Machine-learning estimates, not calculations

3C-SiC, W on interstitial sites [0] by ML-estimated r2SCAN -> migration barrier 2.07 eV
beta-Si3N4, Cr interstitial beside a Te atom occupying a N site by ML-estimated HSE06 -> binding energy (positive if they attract) (between neutral defects) 1.5 eV
quartz-type GeO2, single Mn interstitial in the first coordination shell of one As atom in place of a host Ge atom by estimated HSE06 (remark: shallow levels aren't counted) -> ε(+1/0) − E_V 3.73 eV
InGaZnO4 (P2/m), Ag_Ga-Ba_Ga pair, an ordered alloy by surrogate HSE06 (remark: shallow levels aren't counted) -> ε(-2/-3) referenced to the valence band edge 2.01 eV
HfZrO4 (Pc), complex of Li in place of one Hf atom and Sc in place of one Zr atom, an ordered alloy by ML-HSE06 -> binding energy for Li_Hf(0) + Sc_Zr(0) → Li_Hf–Sc_Zr(0) 1.03 eV
alpha-SnO (P4/nmm), Mg on Sn's site next to interstitial F by ML-estimated HSE06 -> binding energy of the 0 complex 0.52 eV
Si-I, Co at an interstitial site with the N_i defect as its nearest neighbour by surrogate HSE06 -> complex binding energy for total charge +1 0.89 eV
wurtzite ZnO, Ge_Zn-Li_Zn pair by estimated HSE06 -> binding energy (Fermi level at the valence band's top) 0.97 eV
bixbyite In2O3 (Ia-3), Sc substituting for In directly beside one La atom in place of a host In atom by ML-estimated HSE06 (remark: shallow levels aren't counted) -> thermodynamic +1/0 level above the valence band 0.51 eV
baddeleyite-type HfO2, nearest-neighbor pair of an extra, interstitial Na atom and W at a Hf site by ML-estimated HSE06 -> binding energy of the pair in charge state +3 -0.21 eV
fluorite CaF2, tellurium in place of one fluorine atom beside a carbon atom occupying a fluorine site by ML-predicted HSE06 (remark: shallow levels aren't counted) -> +2/+1 transition level relative to the CBM (downward) 4.77 eV
cuprite Cu2O, carbon in place of one copper atom paired with interstitial nickel by estimated HSE06 -> binding energy (positive if they attract) (Fermi level at mid-gap) 1.15 eV
C, Ni interstitial in the +2 charge state, diamond-cubic by ML-estimated r2SCAN -> long-range migration barrier 2.35 eV
zinc-blende AlAs, nearest-neighbour pair of Te substituting for As and the Se-on-As substitution by surrogate HSE06 -> binding energy (positive if they attract) (Fermi level at the conduction band's bottom) -0.17 eV
wurtzite AlN (P63mc), Mn_Al-Sc_Al complex by ML-predicted HSE06 -> association energy for Mn_Al(+2) + Sc_Al(0) → Mn_Al–Sc_Al(+2) 0.04 eV
Nb, Au_Nb + V_Nb complex, bcc by ML-r2SCAN -> migration energy 1.31 eV
low quartz (SiO2), Be_Si substitution paired with a Na_Si substitution by surrogate HSE06 -> binding energy for Be_Si(-2) + Na_Si(-1) → Be_Si–Na_Si(-3) 0.22 eV
bulk 2H-WSe2, N-on-Se substitution in the first coordination shell of Si at a site normally held by Se by ML-HSE06 (remark: shallow levels aren't counted) -> -2/-3 ionization level above the VBM 1.39 eV
β-Ga2O3, Nb_int [+2] by estimated HSE06 -> hopping barrier for long-range diffusion 1.19 eV
In0.5Ga0.5As, with In and Ga in alternate (001) planes (the real alloy is mostly random), Sc on the In sublattice next to the Zr_Ga substitutional defect by estimated HSE06 -> binding energy when E_F lies at mid-gap 0.01 eV
bixbyite Y2O3, substitutional Zn on the Y site directly beside Ge substituting for Y by estimated HSE06 -> binding energy of the complex formed via Ge_Y(-3) + Zn_Y(-1) → Ge_Y–Zn_Y(-4) -0.27 eV
bulk hexagonal BN, complex of one F atom in an interstitial position and a single Zn atom replacing B at nearest-neighbour separation by ML-HSE06 (remark: shallow levels aren't counted) -> transition level above valence band (0/-1) 2 eV
hexagonal La2O3, F on O's site next to Ti on La's site by ML-predicted HSE06 -> binding energy associated with F_O(+1) + Ti_La(-1) → F_O–Ti_La(0) 0.4 eV
monoclinic ZrO2, O vacancy beside C substituting for Zr by ML-HSE06 -> pair binding energy (C_Zr(0) + v_O(+2) → C_Zr–v_O(+2)) 1.45 eV
α-Al2O3, Ga on Al's site next to Sc on Al's site by estimated HSE06 -> neutral complex dissociation energy 0.04 eV
orthorhombic YF3, N_F–V_F pair in the -1 charge state by ML-HSE06 -> kinetic barrier to long-range diffusion 0.87 eV
zinc-blende ZnSe, Ti_Zn substitution paired with a Li atom at an interstitial site by ML-estimated HSE06 (remark: shallow levels aren't counted) -> thermodynamic charge transition level (+2/+1) from the valence band 1.11 eV
tetragonal SrTiO3 (I4/mcm), K_i interstitial beside B substituting for Ti by ML-HSE06 -> binding energy associated with B_Ti(0) + K_i(+1) → B_Ti–K_i(+1) 0.54 eV
zinc-blende GaAs, Al in place of one Ga atom paired with P substituting for As by ML-estimated HSE06 -> binding energy (positive if they attract) (between neutral defects) 0.04 eV
cubic ZnS, single Si atom replacing Zn directly beside H at an interstitial site by ML-estimated HSE06 -> Fermi-level-dependent binding energy at mid-gap 0.79 eV
TiO2 (P42/mnm), F(i)(+1), rutile by ML-predicted r2SCAN -> energy barrier for diffusion (excluding formation) 1.55 eV
hafnon, HfSiO4, Cl replacing an O atom paired with K substituting for Hf by ML-predicted HSE06 (remark: shallow levels aren't counted) -> location of ε(-1/-2) above the valence band edge 1.7 eV